Machine-learning estimates, not calculations

3C-SiC, Mn–vacancy pair moving on the C sublattice, q = 0 by ML-predicted r2SCAN meta-GGA → migration barrier 4.9 eV